Every entry in this file is a machine-learned estimate of what the listed functional would return, not a calculated or measured result. Some random noise has been added.

Result for the vacancy-dopant cluster C2P2V in diamond cubic Si (Fd-3m) (remark: all defects neutral), ML-HSE06 hybrid DFT level, total binding energy: 4.5 eV.
For reference, the ML-HSE06 hybrid DFT complex binding energy for neutral defects (energy released on pairing) for a palladium interstitial next to an iron interstitial (Pd_i–Fe_i) in zinc-blende SiGe (ordered alloy) is 1.0 eV.
When a magnesium–calcium defect pair (Mg_Si–Ca_Si) in Si is treated with ML-HSE06 hybrid DFT, the E_bind (> 0 is attractive) for neutral pair from neutral constituents is 2.2 eV.
When diamond-cubic Ge (Fd-3m) containing boron at an interstitial site attached to a dopant-vacancy complex of composition Sb2V (remark: all defects neutral) is treated with ML-HSE06 hybrid DFT, the stepwise interstitial binding energy is 4.40 eV.
When the tantalum-phosphorus pair (Taᵢ–P_Ge) in diamond-cubic Ge is treated with ML-HSE06 hybrid DFT, the binding energy (positive if they attract) (between neutral defects) is about 0.82 eV.
The ML-HSE06 hybrid DFT functional places the interstitial trapping energy (energy before capture minus energy after, neutral charge states throughout) for a single carbon interstitial held at a vacancy decorated with two In on adjacent substitutional sites in diamond cubic Si at about 4.7 eV.
The pairing energy (neutral defects, positive if bound) for an iron interstitial next to an oxygen interstitial in elemental silicon-I, according to ML-HSE06 hybrid DFT, is 0.6 eV.
ML-HSE06 hybrid DFT predicts the E_b (positive = bound) for neutral defects for N on Ge's site next to N on Ge's site in zinc-blende SiGe (F-43m, an ordered alloy) to be 1.37 eV.
Estimated sequential binding energy (energy with which the preformed neutral cluster holds one further neutral interstitial) for the defect in diamond-cubic Ge (Fd-3m) made by adding one nickel atom in an interstitial position to the NV cluster (ML-HSE06 hybrid DFT): 2.9 eV.
ML-HSE06 hybrid DFT predicts the trapping energy (energy released when the neutral cluster binds one more neutral interstitial) for interstitial cobalt trapped by the vacancy-centred Mg3V cluster in Ge to be 2.25 eV.
The entry for a dopant-vacancy complex of composition Si3InV in α-germanium records the ML-HSE06 hybrid DFT total neutral-cluster binding energy as 1.3 eV.
At the ML-HSE06 hybrid DFT level, the neutral-interstitial binding energy for a vacancy decorated with four As on adjacent substitutional sites in diamond-cubic Ge (Fd-3m) with one fluorine atom in an interstitial position attached is 0.8 eV.
For Sn replacing Ge neighboring H replacing Si in zinc blende SiGe (ordered alloy structure), ML-HSE06 hybrid DFT gives the binding energy of the complex for neutral pair from neutral constituents (energy cost of separating the pair) as 0.67 eV.
